crystal & space group & theory & mean phonon frequency [cm-1] \\
\hline
Pd$_{7}$Cu & Fm-3m & ML-r²SCAN & 145 \\
As$_{2}$(SeO$_{4}$)(TeO$_{3}$)$_{2}$ & C2/c & ML-r²SCAN & 375 \\
TaCoBiSbO8 & C2221 & ML-r²SCAN+U & 346 \\
SrGa$_{2}$Pt$_{2}$O$_{8}$ & C2/c & ML-r²SCAN & 376 \\
Ba$_{4}$GdCo$_{3}$O$_{12}$ & Cm & ML-r²SCAN+U & 304 \\
Ti$_{2}$ZnNi$_{9}$MoPd$_{7}$ & R-3m & ML-r²SCAN & 177 \\
Sr6PtO8 & P42/mnm & ML-r²SCAN & 261 \\
Sn(CO$_{3}$)$_{2}$ & Ima2 & ML-r²SCAN & 598 \\
Rb2CO3 & Pnma & ML-r²SCAN+U & 413 \\
ZrNCl & R-3m & ML-r²SCAN+rVV10 & 320 \\
BaSrY$_{2}$Ag$_{2}$S$_{6}$ & P-1 & ML-r²SCAN & 159 \\
Sr$_{4}$SiP$_{4}$ & P4$_{2}$/nmc & ML-r²SCAN & 186 \\
LiHoS2O8 & P2/c & ML-r²SCAN & 504 \\
Ca$_{2}$Hf$_{3}$S$_{8}$ & C2/m & ML-r²SCAN & 201 \\
DyMn$_{2}$BeBiAsO$_{10}$ & P-1 & ML-r²SCAN+U & 382 \\
La$_{3}$PbAlS$_{7}$ & P6$_{3}$ & ML-r²SCAN & 186 \\
SrCrVO5 & C2/c & ML-r²SCAN+U & 380 \\
HfTa(AsO4)3 & R3c & ML-r²SCAN & 411 \\
AgNi$_{2}$Pb & Fm-3m & ML-r²SCAN & 115 \\
CuGaCr$_{4}$Te$_{8}$ & F-43m & ML-r²SCAN+rVV10 & 146 \\
Bi$_{2}$CaZrO$_{6}$ & P2$_{1}$/c & ML-r²SCAN+U & 277 \\
Hf$_{2}$Zr$_{2}$SiN$_{3}$ & Cmcm & ML-r²SCAN & 305 \\
Na$_{5}$Li$_{3}$Br$_{8}$ & R-3m & ML-r²SCAN & 126 \\
NaAlC$_{2}$ & P4/mmm & ML-r²SCAN & 452 \\